# Output of a DFT surrogate (not calculations)

When a Fe-for-Al substitution in KCa$_{9}$Al$_{6}$Sb$_{12}$P (P2$_{1}$/c, No. 14) (under the most favorable growth conditions for the defect) is calculated with ML-r2SCAN with HSE06 band edges (remark: further charges may be stable), the formation energy (E$_{F}$ = E$_{g}$/2) is 0.9 eV.
When an Er vacancy defect in Er$_{2}$MgTe$_{4}$ (Fd$\bar{3}$m, No. 227) (under the most favorable growth conditions for the defect) is calculated with ML-r2SCAN+rVV10 with HSE06 band edges (remark: further charges may be stable), the formation energy (E$_{F}$ = E$_{g}$/2) is 2.3 eV.
We ran ML-r2SCAN with HSE06 band edges on a Mg-for-Cd substitution in Cu$_{2}$CdGeTe$_{3}$S (Cm, No. 8) (under the most favorable growth conditions for the defect) (remark: further charges may be stable) and found that its formation energy (E$_{F}$ = E$_{g}$/2) is 0.3 eV.
When a Nb-for-Zr substitution in ordered Hf$_{0.875}$Zr$_{0.125}$O$_{2}$ (P$\bar{1}$, No. 2) (under the most favorable growth conditions for the defect) is calculated with ML-r2SCAN with HSE06 band edges (remark: further charges may be stable), the formation energy (E$_{F}$ = E$_{g}$/2) is 0.0 eV.
When a Fe-for-Y substitution in YPS$_{4}$ (I4$_{1}$/acd, No. 142) (under the most favorable growth conditions for the defect) is calculated with ML-r2SCAN with HSE06 band edges (remark: further charges may be stable), the formation energy (E$_{F}$ = E$_{g}$/2) is 1.1 eV.
When the H interstitial in GaAsTe (Pnma, No. 62) is calculated with an ML model of the study of a defect (r2SCAN, against HSE06's band edges) (remark: further charges may be stable), the ΔH$_{f}$ of the defect at E$_{F}$ = E$_{VBM}$ + E$_{g}$/2 in its most favorable growth limit is 1.5 eV.
We ran ML-r2SCAN with HSE06 band edges on N on S's site in Zn2OS (I-42d) (in the growth that favours it most) (remark: further charges may be stable) and found that its formation energy (E$_{F}$ = E$_{g}$/2) is 2.1 eV.
We ran ML-r2SCAN with HSE06 band edges on a N-for-S substitution in Ca$_{2}$CdZn$_{2}$S$_{5}$ (I4$_{1}$/a, No. 88) (under the most favorable growth conditions for the defect) (remark: further charges may be stable) and found that its formation energy (E$_{F}$ = E$_{g}$/2) is 2.5 eV.
We ran ML-r2SCAN with HSE06 band edges on a Zn vacancy defect in MgZnOS (R3m, No. 160) (under the most favorable growth conditions for the defect) (remark: further charges may be stable) and found that its formation energy (E$_{F}$ = E$_{g}$/2) is 2.7 eV.
When the I self-interstitial in LiH$_{2}$SeI (P2$_{1}$, No. 4) (under the most favorable growth conditions for the defect) is calculated with ML-r2SCAN with HSE06 band edges (remark: further charges may be stable), the formation energy (E$_{F}$ = E$_{g}$/2) is 1.6 eV.
We ran ML-r2SCAN+rVV10 with HSE06 band edges on the Sn self-interstitial in Sn$_{2}$Se$_{3}$ (R$\bar{3}$, No. 148) (under the most favorable growth conditions for the defect) (remark: further charges may be stable) and found that its formation energy (E$_{F}$ = E$_{g}$/2) is 0.7 eV.
We ran ML-r2SCAN with HSE06 band edges on the La self-interstitial in La$_{2}$S$_{3}$ (Pnma, No. 62) (under the most favorable growth conditions for the defect) (remark: further charges may be stable) and found that its formation energy (E$_{F}$ = E$_{g}$/2) is 0.9 eV.
We ran an ML model of the study of a defect (r2SCAN, against HSE06's band edges) on a S-for-N substitution in Y$_{5}$ScWN$_{8}$ (P6$_{3}$mc, No. 186) (remark: further charges may be stable) and found that its ΔH$_{f}$ of the defect at E$_{F}$ = E$_{VBM}$ + E$_{g}$/2 in its most favorable growth limit is 1.0 eV.
When an As-for-Se substitution in ordered Mg$_{0.5}$Zn$_{0.5}$Se (I$\bar{4}$2d, No. 122) (under the most favorable growth conditions for the defect) is calculated with ML-r2SCAN+rVV10 with HSE06 band edges (remark: further charges may be stable), the formation energy (E$_{F}$ = E$_{g}$/2) is 1.1 eV.
We ran an ML model of the study of a defect (r2SCAN+rVV10, against HSE06's band edges) on interstitial H in Pb2SbI (R-3m) (remark: further charges may be stable) and found that its ΔH$_{f}$ of the defect at E$_{F}$ = E$_{VBM}$ + E$_{g}$/2 in its most favorable growth limit is 1.5 eV.
When Se on the S site in Sn$_{2}$Te$_{2}$Pb$_{3}$Se$_{3}$S$_{5}$ (P$\bar{1}$, No. 2) (under the most favorable growth conditions for the defect) is calculated with ML-r2SCAN+rVV10 with HSE06 band edges (remark: further charges may be stable), the formation energy (E$_{F}$ = E$_{g}$/2) is 0.0 eV.
We ran ML-r2SCAN+rVV10 with HSE06 band edges on a Se vacancy defect in LiGaSeS (I2$_{1}$2$_{1}$2$_{1}$, No. 24) (under the most favorable growth conditions for the defect) (remark: further charges may be stable) and found that its formation energy (E$_{F}$ = E$_{g}$/2) is 1.9 eV.
When a Co-for-Sn substitution in ordered BeSn$_{0.5}$Si$_{0.5}$As$_{2}$ (I$\bar{4}$, No. 82) is calculated with an ML model of the study of a defect (r2SCAN, against HSE06's band edges) (remark: further charges may be stable), the ΔH$_{f}$ of the defect at E$_{F}$ = E$_{VBM}$ + E$_{g}$/2 in its most favorable growth limit is 1.7 eV.
We ran ML-r2SCAN with HSE06 band edges on Ge on the Ca site in CaGeO$_{3}$ (C2/c, No. 15) (under the most favorable growth conditions for the defect) (remark: further charges may be stable) and found that its formation energy (E$_{F}$ = E$_{g}$/2) is 0.5 eV.
When a Na-for-Rh substitution in In$_{3}$RhS$_{6}$ (Fdd2, No. 43) (under the most favorable growth conditions for the defect) is calculated with ML-r2SCAN+rVV10 with HSE06 band edges (remark: further charges may be stable), the formation energy (E$_{F}$ = E$_{g}$/2) is 1.7 eV.
When a P-for-S substitution in ε-In$_{2}$S$_{3}$ (under the most favorable growth conditions for the defect) is calculated with ML-r2SCAN with HSE06 band edges (remark: further charges may be stable), the formation energy (E$_{F}$ = E$_{g}$/2) is 1.2 eV.
We ran ML-r2SCAN+rVV10 with HSE06 band edges on Sn on Se's site in Zn2SnSe4 (P-42m) (in the growth that favours it most) (remark: further charges may be stable) and found that its formation energy (E$_{F}$ = E$_{g}$/2) is 2.2 eV.
We ran ML-r2SCAN with HSE06 band edges on Zr on the Ni site in NiZrO$_{3}$ (Pnma, No. 62) (under the most favorable growth conditions for the defect) (remark: further charges may be stable) and found that its formation energy (E$_{F}$ = E$_{g}$/2) is 1.0 eV.
We ran ML-r2SCAN with HSE06 band edges on a Mg-for-Al substitution in ordered Ga$_{0.75}$Al$_{0.25}$N (Cm, No. 8) (under the most favorable growth conditions for the defect) (remark: further charges may be stable) and found that its formation energy (E$_{F}$ = E$_{g}$/2) is 0.7 eV.
We ran ML-r2SCAN with HSE06 band edges on the H interstitial in SrY$_{3}$HfN$_{5}$ (P4/nmm, No. 129) (under the most favorable growth conditions for the defect) (remark: further charges may be stable) and found that its formation energy (E$_{F}$ = E$_{g}$/2) is 0.0 eV.
When a Be vacancy defect in CdBe$_{3}$Te$_{4}$ (P$\bar{4}$3m, No. 215) (under the most favorable growth conditions for the defect) is calculated with ML-r2SCAN with HSE06 band edges (remark: further charges may be stable), the formation energy (E$_{F}$ = E$_{g}$/2) is -0.2 eV.
We ran an ML model of the study of a defect (r2SCAN+rVV10, against HSE06's band edges) on the Na interstitial in Te (P3$_{1}$21, No. 152) (remark: further charges may be stable) and found that its ΔH$_{f}$ of the defect at E$_{F}$ = E$_{VBM}$ + E$_{g}$/2 in its most favorable growth limit is 1.1 eV.
We ran ML-r2SCAN with HSE06 band edges on interstitial Na in MgZnSeS (P3m1) (in the growth that favours it most) (remark: further charges may be stable) and found that its formation energy (E$_{F}$ = E$_{g}$/2) is 0.4 eV.
When a F-for-S substitution in As$_{2}$S$_{11}$ (P1, No. 1) is calculated with an ML model of the study of a defect (r2SCAN+rVV10, against HSE06's band edges) (remark: further charges may be stable), the ΔH$_{f}$ of the defect at E$_{F}$ = E$_{VBM}$ + E$_{g}$/2 in its most favorable growth limit is 1.1 eV.
When a N-for-O substitution in Sr$_{2}$Mg(BO$_{3}$)$_{2}$ (R$\bar{3}$m, No. 166) (under the most favorable growth conditions for the defect) is calculated with ML-r2SCAN with HSE06 band edges (remark: further charges may be stable), the formation energy (E$_{F}$ = E$_{g}$/2) is 1.8 eV.
When a Nd-for-In substitution in Ba$_{3}$In$_{2}$P$_{4}$ (C2/c, No. 15) (under the most favorable growth conditions for the defect) is calculated with ML-r2SCAN+rVV10 with HSE06 band edges (remark: further charges may be stable), the formation energy (E$_{F}$ = E$_{g}$/2) is 1.1 eV.
We ran ML-r2SCAN+rVV10 with HSE06 band edges on a Si-for-Sb substitution in CdInSbTe (R3m, No. 160) (under the most favorable growth conditions for the defect) (remark: further charges may be stable) and found that its formation energy (E$_{F}$ = E$_{g}$/2) is 0.8 eV.